Estimates for ideal, clean interfaces

According to ML-estimated r2SCAN+rVV10, FeB-type TiB(001) on a NaCl-type NaI(100) substrate (remark: this method failed a lab check: work of separation) has an interfacial work of separation of 0.8 J/m^2.